Machine-learning estimates, not calculations

Within ML-estimated r²SCAN+rVV10, α-Ga(100) on bcc Nb(110) is found to have a W_sep of 3.46 J m-2.
Within ML-estimated r²SCAN+rVV10, cubic Pd₁₃Te₃(100) on rock-salt InTe(100) is found to have a W_sep of 1.76 J m-2.